Predictions of a model fitted to DFT for materials that may not exist (not calculations):

ML-r²SCAN predicts that Cr<sub>5</sub>Pt<sub>2</sub> (space group C2/c, monoclinic) has an unscreened plasma frequency of 1.95 eV.
ML-r²SCAN gives Ca<sub>2</sub>Au<sub>4</sub>SnGe<sub>3</sub> (space group R3m, rhombohedral) an unscreened plasma frequency of 5.09 eV.
ML-r²SCAN predicts that TiMn<sub>2</sub>ZnCoRu<sub>2</sub> (space group P1, triclinic) has an unscreened plasma frequency of 2.20 eV.
ML-r²SCAN gives BaLa7Si2Ir2C (space group Cmcm) an unscreened plasma frequency of 1.78 eV.
ML-r²SCAN gives Ga6GeIn (space group Pm) an unscreened plasma frequency of 7.85 eV.
ML-r²SCAN predicts that Ho<sub>5</sub>Os<sub>2</sub>Te<sub>2</sub> (space group Cmce, orthorhombic) has an unscreened plasma frequency of 1.66 eV.
ML-r²SCAN predicts that Ca<sub>10</sub>Ga<sub>3</sub>Bi<sub>3</sub> (space group P-62m, hexagonal) has an unscreened plasma frequency of 1.34 eV.
ML-r²SCAN gives ZrNiSi2 (space group P4/nmm) an unscreened plasma frequency of 3.80 eV.
ML-r²SCAN predicts that Hf<sub>2</sub>PdGe<sub>2</sub> (space group C2/m, monoclinic) has an unscreened plasma frequency of 2.75 eV.
ML-r²SCAN predicts that CaSn (space group Cmcm, orthorhombic) has an unscreened plasma frequency of 2.88 eV.
ML-r²SCAN gives LaZrAl (space group Pnma, orthorhombic) an unscreened plasma frequency of 2.08 eV.
ML-r²SCAN, from the Fermi surface gives ScVC<sub>2</sub> (space group Pnma, orthorhombic) a mean intraband plasma frequency of 2.79 eV.
ML-r²SCAN, from the Fermi surface predicts that Eu3SnO (space group Pm-3m) has a mean intraband plasma frequency of 1.13 eV.
ML-r²SCAN gives Br<sub>2</sub>Pd<sub>3</sub>SnGe<sub>4</sub> (space group P-4m2, tetragonal) an unscreened plasma frequency of 3.75 eV.
ML-r²SCAN, from the Fermi surface predicts that Hf<sub>5</sub>Pd<sub>2</sub>Th (space group I4/mcm, tetragonal) has a mean intraband plasma frequency of 2.36 eV.
ML-r²SCAN gives La<sub>3</sub>GaNi<sub>2</sub>P<sub>3</sub>Pd<sub>4</sub> (space group Imm2, orthorhombic) an unscreened plasma frequency of 2.93 eV.